# Machine-learning estimates

With ML-HSE06 hybrid DFT, we obtain for C16H14F2O4Zn [P-1] a predicted band gap of 4.40 eV.
With ML-HSE06 hybrid DFT, we obtain for Cs2NaBiBr6 [P21/c] a predicted band gap of 4.09 eV.
With an ML model of a dielectric-dependent hybrid + spin-orbit coupling, we obtain for NaSbO3/NaSbO3 on K0.5Na0.5TaO3(001) (remark: this method failed a lab check) a hole barrier from the first layer into the second of 0.03 eV.
With ML-r2SCAN meta-GGA, we obtain for the ZrBe6V2Ge3W6(001) surface [Pm] a work function of 4.04 eV.
With ML-r2SCAN meta-GGA, we obtain for Sr2MgRh2 [Immm] a shear modulus of 25.3 GPa.
Calculations on thoreaulite (SnTa2O6) with ML-HSE06 hybrid DFT yield an electronic permittivity of 5.22.
Calculations on a neutral missing Sn atom in Ce3Cu4Sn4 [Immm] (Sn-rich) with ML-r2SCAN meta-GGA yield a formation energy of 2.50 eV.
Calculations on the cubic ZnGa2O4(110)/spinel Mg2GeO4(110) heterojunction with ML-r²SCAN+rVV10 with HSE06 band edges yield a valence offset (film less substrate) of 0.37 eV.
Calculations on Ni3PtGe4 [P21/m] with ML-r2SCAN meta-GGA yield a bulk modulus of 154 GPa.
With ML-r²SCAN+rVV10, we obtain for glassy Zr0.69Sr0.24Si0.07O0.69N0.72 (remark: a learned potential made the glass) a formation energy of -2.48 eV/atom.
Calculations on Fm-3m Ir(111) on Fm-3m SrS(100), fit 2 with ML-r²SCAN+rVV10 with HSE06 band edges (remark: this method failed a lab check) yield an electron barrier of 1.18 eV.
Calculations on Ti2Ga on top of 3C-SiC(100) with ML-r²SCAN with HSE06 band edges (remark: this method failed a lab check) yield an electron barrier of 0.21 eV.
With ML-r²SCAN, quasi-harmonic to first order, we obtain for LaPd3S4 [Pm-3n] a mean linear thermal expansion at 300 K by r2SCAN of 7.7 10⁻⁶/K.
Calculations on glassy Al2O3–ZnO–SnO2–Ga2O3 (25 mol% Al2O3, 35.1 mol% ZnO, 29.7 mol% SnO2, 10.1 mol% Ga2O3) with ML-r²SCAN+rVV10 (remark: a learned potential made the glass) yield a formation energy of -2.28 eV/atom.
Calculations on Ba4NbAg2 [C2/m] with ML-r2SCAN meta-GGA yield a plasma frequency of 1.83 eV.
Calculations on glassy Ta34B66 (at.%, density 3.126 g/cm³) with ML-r²SCAN+rVV10 (remark: a learned potential made the glass) yield a formation energy of 0.06 eV/atom.
Calculations on the Zr7WO16(010) surface [Immm] with ML-DFT (PBEsol) yield a surface energy of 1.04 J/m².
With ML-r2SCAN meta-GGA, we obtain for YLu3Cu3O10 [C2221] a static dielectric constant of 20.2.
With ML-r2SCAN meta-GGA, we obtain for Ni with Sb in solid solution (750 K) a free energy of segregation to grain boundaries of -0.73 eV.
With ML-DFT (PBEsol), we obtain for the Ti9C6Bi2(001) surface [Cm] a surface energy of 0.38 J/m².
With ML-r2SCAN meta-GGA, we obtain for Co3Pd2 [I4/mmm] a formation energy of 0.01 eV per atom.
With ML-HSE06 hybrid DFT, we obtain for Bi-site Sn in Ba2BiInS5 [Cmc21] (remark: further charges may be stable) a transition level above valence band (+1/0) of 1.25 eV.
With ML-r2SCAN meta-GGA, we obtain for the Ti6Ir5Ge(001) surface [C2/m] a surface energy of 1.97 J/m².